- two-layer NiS2 slab: ML-r²SCAN+rVV10 (remark: this method failed a lab check) work of separation 0.448 J/m^2
- MnNi8P2 [Pnma, no. 62]: ML-r²SCAN E_form -0.37 eV per atom
- AuCuZnHf(0 0 1) slab [I4mm, no. 107]: ML-r²SCAN workfunction 4.46 eV
- PdZr2 [I4/mmm, no. 139]: ML-r²SCAN G-modulus 50 GPa
- In dissolved in Cu at 850 K: ML-r²SCAN ΔG_seg (bulk → GB) -0.54 eV
- film of Cd(0001) on thortveitite-structured Sc2Si2O7(111): ML-r²SCAN+rVV10 with HSE06 band edges Schottky barrier height for electrons 1.92 eV
- Pt9Zn12Ti3Hf4(1 1 4) slab [P4/mmm, no. 123]: ML-r²SCAN specific surface energy 1.61 J/m^2
- amorphous (ZrO2)0.476(Al2O3)0.22(SnO2)0.305: ML-r²SCAN+rVV10 (remark: a learned potential made the glass) formation energy -2.99 eV per atom
- NbB/CdSe(000-1) contact: ML-r²SCAN interfacial energy σ 1.19 J/m^2
- hexagonal NiAs(10-11)/cubic AlSb(110) interface: ML-r²SCAN+rVV10 with HSE06 band edges (remark: this method failed a lab check) Schottky barrier height for electrons 1.01 eV
- In0.0625Al0.4375Ga0.5N/Al0.125Ga0.875N on GaN(0001): ML-HSE06+SOC (remark: this method failed a lab check) band offset CBM(Al0.125Ga0.875N) − CBM(In0.0625Al0.4375Ga0.5N) -0.16 eV
- P63/mmc C(0001) on R-3c GaF3(01-12): ML-r²SCAN+rVV10 (remark: this method failed a lab check) work of separation 0.18 J/m^2
- WAlLa2N5 [C2/m, no. 12]: ML-GGA-PBEsol G-modulus 51 GPa
- PaThBiO6 [Imm2, no. 44], temp. 300 K: ML-r²SCAN κL (isotopically pure) 3.01 W m-1 K-1
- ZnAg7Ge2(01-13) slab [P3m1, no. 156]: ML-BEEF-vdW, on RPBE's structures H adsorption energy (BEEF-vdW) 0.22 eV
- Pd2Th3O8(1 1 2) slab [I4/mmm, no. 139]: an ML model of the study of adsorption in HSE06+D4 (starting from r²SCAN's structures) adsorption energy ΔE_H calculated with HSE06+D4 -1.49 eV
- MgZr2O5 [Cmcm]: ML-r²SCAN average lattice thermal conductivity κL at 300 K without isotope scattering (Boltzmann transport equation, r2SCAN) 9.1 W m-1 K-1
- rhombohedral RbLuO2(0001) on cubic HfN(100): ML-r²SCAN+rVV10 (remark: this method failed a lab check) work of separation 0.27 J/m^2
- amorphous Zr54Ti27La19 oxide: ML-r²SCAN with HSE06's shift (remark: a learned potential made the glass; this method failed a lab check) predicted Tauc optical gap 4.50 eV
- ThCa2O4 [Pbam, no. 55]: ML-DD-r²SCANH with spin-orbit coupling predicted E_gap 6.38 eV
- KNaMn3Be3Cu2F18 [P-6c2]: ML-r²SCAN electron effective mass m* 14.8 m_0
- ML PbI2 in contact with NiTe2: ML-r²SCAN+rVV10 energy per unit area to separate the interface into unrelaxed slabs 0.20 J/m^2
- Re3Fe on amorphous HfSiO4: ML-r²SCAN (remark: a learned potential made the glass; this method failed a lab check) effective work function of the metal on the dielectric 4.43 eV
- HfC/AlP(110) contact: ML-r²SCAN interfacial energy σ 1.09 J/m^2